Estimated by a model fitted to DFT

Crystal; System; Method; Binding energy (positive = bound) for neutral pair from neutral constituents [eV]
4H-silicon carbide; Ga incorporated on the Si sublattice neighboring As incorporated on the C sublattice (GaSi–AsC); surrogate HSE06; 3.48